# Values estimated by a neural network for real and hypothetical materials

| Crystal | Symmetry | Case | Functional | Remark | Acceptor ionization energy (0/-) [eV] |
|---|---|---|---|---|---|
| SrS3 | Aea2 | C_S | ML-HSE06 | further charges may be stable | 1.65 |
| Mg2P2Se6 | R-3 | Si on Se's site | ML-HSE06 | further charges may be stable | 1.83 |
| BaCuSeF | P4/nmm | Zr on Cu's site | ML-r2SCAN with HSE06 band edges | further charges may be stable | 1.99 |
| FrBSeBi | Cc | Bi_B | ML-r2SCAN with HSE06 band edges | further charges may be stable | 1.35 |
| Sr2MgAlN3 | P41 | C_N | ML-r2SCAN with HSE06 band edges | further charges may be stable | 1.48 |
| AgZnInSe3 | Cm | P_Se | ML-r2SCAN+rVV10 with HSE06 band edges | further charges may be stable | 0.24 |
| CaMgSi2O6 | C2/c | N_O | ML-HSE06 | further charges may be stable | 2.49 |
| Sr5P8 | C2/m | O_P | ML-HSE06 | further charges may be stable | 1.48 |
| ordered Hf0.5Zr0.5O2 | P21 | N_O | ML-r2SCAN with HSE06 band edges | further charges may be stable | 2.18 |
| Al3NbO6 | R-3 | Mn on Nb's site | ML-HSE06 | further charges may be stable | 0.77 |
| La2MgGeO6 | R-3 | Ga_Ge | ML-r2SCAN with HSE06 band edges | further charges may be stable | 0.88 |
| Sr3(BO3)N | P63/mmc | O_N | ML-DD-RSH-CAM | further charges may be stable | 4.40 |